Estimates, from a fitted model

ML-estimated band-gap energy [eV]
Fe₁.₈₆Ba₀.₁₄O₃, 2.0
TbBiW₂O₉, 3.3
BBrO [P4/nmm], 6.3
Ga₀.₉₅In₀.₀₅As, 1.3
Ge₀.₉Sn₀.₁O₂, 4.4
NaBi(Te₂O₅)₂, 3.4
iridium triiodide, 1.5
In0.51Ga0.49As, 0.76
GdLaO3 [Pnma], 5.6
RbCaSbS3, 2.3
Li₀.₁₅Ag₀.₈₅AlSe₂, 2.6
As0.97P0.03, 0.69
Ho₀.₁Y₀.₉O₀.₇H₁.₆, 3.0
Ag₂CoSnS₄, 1.5
CaI₁.₈₄Cl₀.₁₆, 5.8
Rb₃InB₂S₆, 3.1
Ca2GeOsO6, 1.1
Ca₃In₃N₅, 1.7
Cu₆Ge₅.₁Ti₀.₉O₂₄H₁₂, 3.4
GdSBr₀.₄I₀.₆ [P4/nmm], 3.4
Sr0.3Ba0.7MnO3, 2.2
Al₂In₂Ag₂S₃Cl₈, 3.1
KTb₉Hg₄W₃S₂₄, 1.9
In0.89Ga0.11As0.56Sb0.44, 0.23